Learned estimates of DFT results for possibly hypothetical materials (not first-principles results).

* Ba2 S5 Y2 (C2/m), T = 300 K: ML-r2SCAN+rVV10 wavenumber below which vibrational modes carry 50% of the heat current 41.4 cm⁻¹
* Al1 Rh2 Y2 Zn1 (Ibam): ML-r²SCAN R at λ = 650 nm 60.6 %
* C16H16O14Np (P-1): ML-r2SCAN+rVV10 estimated minimum direct band gap with spin-orbit coupling 1.61 eV
* PbS (111) deposited on Sr3Sn2O7 (100): ML-r2SCAN+rVV10 with HSE06 band edges Ec(PbS) - Ec(Sr3Sn2O7) -1.05 eV